Learned estimates of DFT results for materials that may not exist (not simulated directly).

Compound  Symmetry  Case  Theory  Result
BaSrMgF6  #163  -  ML-r²SCAN and r²SCAN+rVV10  electronic permittivity 2.02
ZrLi6N7  R-3  (10-14) surface  ML-DFT-r2SCAN  work function 2.99 eV